Rough figures, taken from calculations and perturbed at random

Q: What does approximate HSE06 give for Nb on Hf's site next to interstitial F in monoclinic HfO2 in P21/c (remark: Nb_Hf–F_i can rearrange into a lower defect; F_i can rearrange into a lower defect)?
A: The association energy for Nb_Hf(+1) + F_i(-1) → Nb_Hf–F_i(0) is 0.38 eV.

Task: estimate the approximate HSE06 result for the nearest-neighbour configuration of Ga occupying one Si site and H at an interstitial site in silicon.
Answer: binding energy (positive if they attract) (between neutral defects) 1.56 eV

Task: estimate the approximate HSE06 result for Ge on C's site next to a vacancy of C in C in Fd-3m.
Answer: binding energy associated with Ge_C(0) + v_C(-1) → Ge_C–v_C(-1) 6.24 eV

Q: What does approximate HSE06 give for the nearest-neighbour configuration of the Ca-on-Ga substitution and Cd at a site normally held by Ga in wurtzite GaN in P63mc?
A: The binding energy associated with Ca_Ga(-1) + Cd_Ga(-1) → Ca_Ga–Cd_Ga(-2) is -1.11 eV.

Task: estimate the approximate HSE06 result for a single Ti atom replacing Si immediately neighbouring a vacancy on the Si sublattice in 4H-SiC in P63mc (remark: Ti_Si–v_Si can rearrange into a lower defect; v_Si can rearrange into a lower defect).
Answer: binding energy (positive if they attract) (Ti_Si(0) + v_Si(-2) → Ti_Si–v_Si(-2)) 0.13 eV